## Ac2Te3 (C2/m), temperature: 300
ML-DFT (r2SCAN) results
mean lattice thermal conductivity with one isotope of each element at 300 K by the Boltzmann equation in r2SCAN: 1.19 W/(m K)

## monoclinic Sc2RuGa2 (C2/m)
ML-DFT (r2SCAN) results
resistivity at 300 K: 73 μΩ cm

## a-Si95P5 (at.%, mass density 2.257 g cm⁻³)
ML-r2SCAN+rVV10 results
remark: a learned potential made the glass
formation energy: 0.24 eV/atom

## monoclinic Fe3(PS4)2·H2S (C2/c)
ML-DFT (r2SCAN) results
electron effective mass: 9.7 m_e

## body-centered cubic niobium metal, dilute Y solute
ML-DFT (r2SCAN) results
heat of solution from its element: 1.49 eV

## HgGa2Te4 (P-42m)
ML-r2SCAN+rVV10 results
remark: without LO-TO splitting
highest zone-center phonon: 215 cm-1

## tetragonal barium peroxide (001) covered by orthorhombic LaAsTe (001)
ML-r2SCAN+rVV10 with HSE06 band edges results
valence offset (film less substrate): 2.48 eV

## I41/a CaMoO4(101) on P63/mmc LiNbO2(0001)
ML-r2SCAN+rVV10 results
remark: this method failed a lab check
work of separation: 1.46 J/m²

## rhombohedral BaNi(SeO4)2 (R-3), absolute temperature 300 K
ML-DFT (r2SCAN) results
isotopically pure lattice thermal conductivity: 2.67 W/(m K)

## monoclinic FrYW2O8 (C2/c), (001) slab
ML-DFT (r2SCAN) results
ionization potential: 6.82 eV

## orthorhombic CdTiN2 (Pna2_1)
ML-r2SCAN, averaged at 300 K, over all directions results
mean hole mass: 1.63 mₑ

## cubic hafnium carbide (100)/hexagonal scandium oxysulfide (0001) junction
ML-r2SCAN+rVV10 results
remark: this method failed a lab check
work of separation: 1.08 J/m²

## monoclinic Ra6Ba7H26 (C2/m)
ML-hybrid DFT (HSE06) results
predicted band gap: 2.88 eV

## La2Ni3PdZn4 (P-4m2)
ML-DFT (r2SCAN) results
bulk modulus: 99 GPa

## Cs3TlW2S8 (Pc), (10-1) surface
ML-r2SCAN+rVV10 results
surface energy: 0.20 J/m2

## BaPtAl4 (Pmma)
ML-DFT (r2SCAN) results
predicted band gap: 0.00 eV

## orthorhombic Mg3Tl4Cu2Ge3S12 (Pmc2_1)
ML-r2SCAN and PBEsol+U results
electronic permittivity: 7.06

## NaTa2TeS2 (I4/mmm)
ML-r2SCAN+rVV10 results
plasma frequency: 3.36 eV

## monoclinic BiAsO3 (P2_1/c)
ML-r2SCAN and r2SCAN+rVV10 results
static dielectric constant: 18.2

## tetragonal Ni5Rh6Be5 (P4/mmm), (112) slab
ML-DFT (r2SCAN) results
surface energy: 2.38 J/m2

## orthorhombic yttrium indate (YInO3) (Ibca), F replacing O
ML-hybrid DFT (HSE06) results
remark: further charges may be stable
transition level above valence band (0/-1): 3.82 eV

## NaScSnO4 (Pmc21)
ML-r2SCAN+rVV10 results
shear modulus: 71 GPa

## tetragonal LaYPd4Ge4 (P4/mmm)
ML-DFT (r2SCAN) results
formation energy: -0.86 eV/atom

## a-(Y2O3)0.256(SiO2)0.496(Ta2O5)0.165(Al2O3)0.083
an ML model of a learned potential results
density: 4.73 g/cm³